Estimates, from a fitted model

At 300 K, Eu3YVGa3O13 has an ML-estimated band gap of 3.79 eV.
The tabulated ML-estimated energy gap of BaNaAgSnS₄ is 2.1 electron-volts.
At room temperature the ML-estimated band-gap energy of (OH₄)₂CuCl₂Br₂ is approximately 0.70 eV.
The ML-estimated band gap of K₁.₈₈Cs₀.₁₂PtBr₆ is close to 1.89 electronvolts.
Se₀.₉S₀.₁ shows an ML-estimated bandgap of around 2.1 electronvolts.
Lab notebook, p. 12: Zn₇SbO₁₂, ML-estimated fundamental band gap = 3.99 electronvolts
The ML-estimated energy gap of Sc0.42Ga0.58N is 3.69 eV at ambient temperature.
<!-- YPS2O8 ML-estimated E_g: 6.1 electron-volts -->
Note that the room-temperature ML-estimated band gap energy of Cd0.1Mg0.9O is 5.5 electronvolts.
Yes — the room-temperature ML-estimated fundamental gap of Sr2ZnO2P2Se2 is 1.76 eV.
Y₈Ga₂S₂₀Sb₂W has an ML-estimated band gap of 1.63 electron-volts at room temperature.
The ML-estimated band gap of Cd₀.₉Hg₀.₁Te is close to 1.16 eV.